Surrogate-model predictions

Compound  System  Method  Pairing energy ((Hf_Al–P_O)^3+ formed from Hf_Al^+ + P_O^2+, positive = bound) [eV]
alpha-Al2O3  phosphorus–hafnium complex (P_O–Hf_Al)  surrogate HSE06  -0.31